Estimates for ideal, clean interfaces

[ML-r2SCAN+rVV10] Ta(110) on YF3(010) (β-YF3 structure) (remark: this method failed a lab check: a work of adhesion's change between two substrates): ideal work of separation = 0.74 J/m²
[ML-r2SCAN+rVV10] Pm-3m TiRu(110) on C2/c Ta6S(100): ideal work of separation = 3.99 J/m²
[ML-r2SCAN+rVV10] cubic YbHg(111)/tetragonal TaO2(100): ideal work of separation = 1.5 J/m²
[ML-r2SCAN+rVV10] monoclinic Co2Al9(101)/6H SiC(0001)B (remark: this method failed a lab check: work of separation): ideal work of separation = 3.73 J/m²
[ML-r2SCAN+rVV10] trigonal Ta2C(0001)/trigonal Ti2O(01-11): ideal work of separation = 4.31 J/m²
[ML-r2SCAN+rVV10] hexagonal Mg(10-11)/trigonal Tm2O2S(01-11) (remark: this method failed a lab check: work of separation): ideal work of separation = 1.31 J/m²
[ML-r2SCAN+rVV10] rhombohedral PdCoO2(01-12)/orthorhombic Mg2SiO4(100) (remark: this method failed a lab check: work of separation): ideal work of separation = 1.24 J/m²
[ML-r2SCAN+rVV10] tetragonal Ti4O5(101)/orthorhombic YF3(101) (remark: this method failed a lab check: work of separation): ideal work of separation = 1.43 J/m²
[ML-r2SCAN+rVV10] tetragonal BaMoO4(001)/orthorhombic SrSnO3(010): ideal work of separation = 1.34 J/m²
[ML-r2SCAN+rVV10] Pb(001) on a W-ended W2B(001) substrate (remark: this method has passed no lab check, and failed one on pairs that react): ideal work of separation = 2.22 J/m²
[ML-r2SCAN+rVV10] orthorhombic CaZrO3(010)/cubic AlAs(100): ideal work of separation = 1.84 J/m²
[ML-r2SCAN+rVV10] rhombohedral NaTmS2(10-14)/orthorhombic La2TiO5(100): ideal work of separation = 1.07 J/m²